Machine-learned estimates follow: all values approximate what the named method would give, and none is a calculation or measurement. Some random noise has been added.

Our ML-predicted HSE06 estimate of the neutral-interstitial binding energy for a single H interstitial bound to a dopant-vacancy complex of composition N2V in diamond cubic Si (Fd-3m, No. 227) is 2.5 eV.
Q: What is the ML-predicted HSE06 incremental interstitial binding energy for the Li interstitial bound to the TeV complex in diamond-cubic germanium (Fd-3m) (remark: all defects neutral)? A: 1.5 eV.
The entry for the TiAl(101)/La2SiO5(-101) (X1 oxyorthosilicate type) interface with 0.75 ML of F (remark: this method failed a lab check: a work of adhesion's change between two substrates) records the ML-predicted r2SCAN+rVV10 work of separation (relaxed separated slabs minus the joined interface, per unit area, with the impurity on its preferred side) as 0.53 J/m2.
Evaluating the segregation energy per atom (most stable interface position minus a position inside the semiconductor) for the B-on-Si substitution at the Si(001) face beneath a layer of Ta2Si (remark: an idealized interface) with ML-predicted r²SCAN gives -1.4 eV.
For a film of Ca(001) on Ga2O3(100) (β-gallia structure) with a sheet density of 1.0e15 N atoms per cm² at the interface (remark: not checked against measurements), the relaxed film-substrate work of separation expected from ML-predicted r²SCAN is 1.0 J/m2.
